Estimated by a model fitted to DFT

crystal & theory & remark & work of separation [J/m²] \\
\hline
Fd$\bar{3}$m Si(100) deposited on P$\bar{3}$m1 Ho$_{2}$O$_{2}$Se(0001) & surrogate r2SCAN+rVV10 & - & 1.2 \\
P$\bar{3}$1c Ti$_{6}$O(0001) deposited on P$\bar{3}$1c Ti$_{3}$O(0001) & surrogate r2SCAN+rVV10 & - & 4.7 \\
P4/nmm ZrSiSe(001) deposited on Pm$\bar{3}$n V$_{3}$Sb(111) & surrogate r2SCAN+rVV10 & - & 1.6 \\
P-421m AgYTe2(001) on R-3m Ge4As2Te7(0001) & surrogate r2SCAN+rVV10 & - & 0.3 \\
P$\bar{6}$m2 WN(10$\bar{1}$2) deposited on P$\bar{6}$m2 MoP(0001) & surrogate r2SCAN+rVV10 & - & 5.8 \\
Fm-3m Co2FeSi(111) on Pmc21 ScAlN2(110) [wurtzite (10-10)] & surrogate r2SCAN+rVV10 & this method failed a lab check: work of separation & 2.7 \\
Re(0001) on a Sr-terminated SrHfO$_{3}$(101) (orthorhombic perovskite type) substrate & surrogate r2SCAN+rVV10 & this method failed a lab check: a work of adhesion's change between two substrates & 1 \\
Pbam Ru$_{5}$Si$_{3}$(010) deposited on Fm$\bar{3}$m La(100) & surrogate r2SCAN+rVV10 & - & 3.6 \\
Pm-3m YPt3(110) on P6/mmm YbSi2(11-20) & surrogate r2SCAN+rVV10 & - & 3.8 \\
Im$\bar{3}$m Mo(100) deposited on R$\bar{3}$m NaLuS$_{2}$(10$\bar{1}$4) & surrogate r2SCAN+rVV10 & this method failed a lab check: work of separation & 1.5 \\
F-43m NbRuSb(110) on Fm-3m SrTe(100) & surrogate r2SCAN+rVV10 & - & 0.9 \\
P6$_{3}$/mmc Zr(10$\bar{1}$1) deposited on R$\bar{3}$m SrZrN$_{2}$(10$\bar{1}$4) & surrogate r2SCAN+rVV10 & this method failed a lab check: work of separation & 2 \\
P$\bar{6}$m2 ZrTe(11$\bar{2}$0) deposited on C2/m Ni$_{3}$Sn$_{4}$(20$\bar{1}$) & surrogate r2SCAN+rVV10 & - & 1.9 \\
Fm$\bar{3}$m Ag(110) deposited on F$\bar{4}$3m GaAs(100) & surrogate r2SCAN+rVV10 & this method failed a lab check: work of separation & 1.4 \\
F$\bar{4}$3m SiC(110) deposited on R$\bar{3}$m RbLuS$_{2}$(10$\bar{1}$4) & surrogate r2SCAN+rVV10 & - & 1.3 \\
Fm-3m La(111) on I4/mmm KAgO(110) & surrogate r2SCAN+rVV10 & this method failed a lab check: work of separation & 1.9 \\